Estimated by a model fitted to DFT

TiAl₃(101) [I4/mmm] covered by NbIr₃(100) [Pm3̄m]
functional: ML-r2SCAN+rVV10
work of separation: 5.14 J m-2

Pm-3m SrTiO3(110) on Pnma CaSnO3(100)
functional: ML-r2SCAN+rVV10
work of separation: 3.06 J m-2

SrPd₅(112̄1) [P6/mmm] covered by ZrNi₃(0001) [P6₃/mmc]
functional: ML-r2SCAN+rVV10
work of separation: 3.37 J m-2

Pm-3m ZrRu(100) on Fm-3m DyH2(111)
functional: ML-r2SCAN+rVV10
work of separation: 3.09 J m-2

MoN(112̄0) [P6₃mc] covered by ZrRh₃(110) [Pm3̄m]
functional: ML-r2SCAN+rVV10
work of separation: 4.08 J m-2

C2/m NbTe2(20-1) on R-3 SbI3(0001)
functional: ML-r2SCAN+rVV10
remark: this method failed a lab check: work of separation
work of separation: 0.23 J m-2

YSi₂(101̄1) [P6/mmm] covered by LuIr₂(110) [Fd3̄m]
functional: ML-r2SCAN+rVV10
work of separation: 3.71 J m-2

CaSnO₃(101̄4) [R3̄] covered by As₂S₃(010) [P2₁/c]
functional: ML-r2SCAN+rVV10
work of separation: 0.52 J m-2

P21/m Ir4Si5(10-1) on P63/mmc Tl(0001)
functional: ML-r2SCAN+rVV10
work of separation: 1.49 J m-2

Ag₂BaGeS₄(001) [I4̄2m] covered by YB₄(001) [P4/mbm]
functional: ML-r2SCAN+rVV10
remark: this method failed a lab check: work of separation
work of separation: 2.25 J m-2

FeAl₆(100) [Cmcm] covered by Ta₃B₂(110) [P4/mbm]
functional: ML-r2SCAN+rVV10
work of separation: 3.88 J m-2

NbN(101̄0) [P6̄m2] covered by ZrRh₃(100) [Pm3̄m]
functional: ML-r2SCAN+rVV10
work of separation: 3.35 J m-2

MgB₂(101̄1) [P6/mmm] covered by NdTe(100) [Fm3̄m]
functional: ML-r2SCAN+rVV10
work of separation: 1.44 J m-2

Im-3m K(110) on P-3m1 Ni2In3(01-11)
functional: ML-r2SCAN+rVV10
work of separation: 1.01 J m-2

RbDyO₂(101̄1) [R3̄m] covered by Ir₂P(111) [Fm3̄m]
functional: ML-r2SCAN+rVV10
remark: this method failed a lab check: work of separation
work of separation: 0.6 J m-2

Im-3m Mo(100) on P-421m AgYTe2(100)
functional: ML-r2SCAN+rVV10
remark: this method failed a lab check: work of separation
work of separation: 2.18 J m-2

P42/nmc Nb4O5(201) on I41md NbP(101)
functional: ML-r2SCAN+rVV10
work of separation: 2.58 J m-2

Ima2 Ca2Ga2O5(010) on R-3 ZnPtF6(01-12)
functional: ML-r2SCAN+rVV10
work of separation: 1.4 J m-2

Cu₂ZnSiS₄(010) [Pmn2₁] covered by Hf₃Te₂(001) [I4/mmm]
functional: ML-r2SCAN+rVV10
remark: this method failed a lab check: work of separation
work of separation: 0.34 J m-2

Ag₂O(110) [Pn3̄m] covered by LiCoO₂(0001) [R3̄m]
functional: ML-r2SCAN+rVV10
work of separation: 1.68 J m-2

CaIr₂P₂(0001) [P3₂21] covered by SrUO₄(011̄2) [R3̄m]
functional: ML-r2SCAN+rVV10
work of separation: 1.19 J m-2

Pnma LaYO3(110) on Pnnm FeAs2(010)
functional: ML-r2SCAN+rVV10
work of separation: 0.92 J m-2

Sr₂Sn(101) [Pnma] covered by CdS(101̄0) [P6₃mc]
functional: ML-r2SCAN+rVV10
work of separation: 1.39 J m-2

CoAsS(010) [Pca2₁] covered by Zn₃P₂(001) [P4₂/nmc]
functional: ML-r2SCAN+rVV10
work of separation: 0.89 J m-2

Pt(111) [Fm3̄m] covered by Nb₂GaC(0001) [P6₃/mmc]
functional: ML-r2SCAN+rVV10
work of separation: 6.01 J m-2

Ce(111) on ZrO2(111) (baddeleyite structure)
functional: ML-r2SCAN+rVV10
remark: this method failed a lab check: a work of adhesion's change between two substrates
work of separation: 1.78 J m-2

TmMg(110) [Pm3̄m] covered by Hf₂Ge(101) [I4/mcm]
functional: ML-r2SCAN+rVV10
work of separation: 2.52 J m-2

Cmcm ScSi(010) on Fd-3m ScNi2(110)
functional: ML-r2SCAN+rVV10
work of separation: 3.35 J m-2

V₃Si(110) [Pm3̄n] covered by MoB₂(101̄4) [R3̄m]
functional: ML-r2SCAN+rVV10
work of separation: 4.96 J m-2

ZnTiO₃(0001) [R3̄] covered by MgBe₂N₂(0001) [P3̄m1]
functional: ML-r2SCAN+rVV10
work of separation: 1.88 J m-2

interface between CuZn(110) and ThO₂(111)
functional: ML-r2SCAN+rVV10
remark: this method failed a lab check: a work of adhesion's change between two substrates
work of separation: 0.76 J m-2

TiNiSn(100) [F4̄3m] covered by TiN(100) [Fm3̄m]
functional: ML-r2SCAN+rVV10
remark: this method failed a lab check: work of separation
work of separation: 1.97 J m-2